ML estimates for known or invented materials (not simulated directly).

tetragonal intermetallic Ti₂IrIn(111) (space group P4/mmm) by ML-r²SCAN => surface formation energy 1.59 J/m^2
orthorhombic intermetallic LaTh₂Co₁₂Ga₃(150) (space group Cccm) by ML-r²SCAN => surface formation energy 1.69 J/m^2